- Zr-Ni-Zn compound Zr$_{3}$NiZn$_{2}$ [Cmmm]: ML-r2SCAN predicted band gap 0.0 eV
- strontium yttrium zirconium oxide Sr$_{2}$Y$_{2}$Zr$_{2}$O$_{9}$ [P$\bar{3}$c1]: ML-HSE06 predicted band gap 5.8 eV
- Cr(110)/TaB(111) (CrB structure): ML-r2SCAN+rVV10 (remark: this method failed a lab check) work of separation 4.6 J/m²
- interface of GaAs$_{0.75}$P$_{0.0625}$Sb$_{0.1875}$ with In$_{0.625}$Al$_{0.1875}$Ga$_{0.1875}$As grown on GaAs(001): ML-HSE06 + SOC (remark: this method failed a lab check) electron barrier from the first layer into the second -0.3 eV
- cobalt palladium platinum chloride Co$_{2}$PdPtCl$_{12}$ [C2/c]: ML-r2SCAN+U mean electron mass 9 electron masses
- calcium silver sulfide Ca$_{6}$Ag$_{2}$S [P2$_{1}$/c]: ML-r2SCAN plasma frequency 2.3 eV
- Co$_{2}$CrGa Heusler alloy, (110) facet: ML-r2SCAN work function 4.7 eV
- PuFeSi2 [Cmcm], (010) surface: ML-r2SCAN work function 4.3 eV
- bcc tantalum metal, dilute-limit Bi incorporation: ML-r2SCAN heat of solution from its element 0.7 eV
- zinc sulfide Zn$_{16}$S$_{15}$ [I$\bar{4}$3m]: ML-r2SCAN+rVV10 mean linear thermal expansion at 300 K 7 ppm/K
- W2Si3As3S4 [P-3]: ML-r2SCAN bulk modulus 34 GPa
- Zr-Au-In compound ZrAuIn [F$\bar{4}$3m]: ML-DD-r2SCANH with spin-orbit coupling predicted band gap 0.5 eV